Predictions of a model fitted to DFT (not calculations)

Calculations on Sn and Sr on each other's sites in Sr3Pt8Sn in R3m (charge: 0) with ML-r2SCAN meta-GGA yield an energy to exchange two nearby atoms of 0.8 eV.

Calculations on amorphous SiO2/HfO2 with an oxide layer of 50% Ge and 50% Sn with ML-r2SCAN meta-GGA (remark: a learned potential made the glass; this method failed a lab check; the HfO2 is largely crystalline) yield a threshold shift of -0.06 V.

Calculations on a chlorine-on-selenium substitution (ClSe) in BaAsSe3 in No. 14 with ML-r2SCAN+rVV10 with HSE06 band edges (remark: further charges may be stable) yield a transition level above valence band (+1/0) of 1.1 eV.

Calculations on amorphous hafnium titanium yttrium oxide (Ti/(Hf+Ti+Y) = 0.35, Y/(Hf+Ti+Y) = 0.07) with ML-r2SCAN meta-GGA (remark: a learned potential made the glass) yield a static dielectric constant of 22.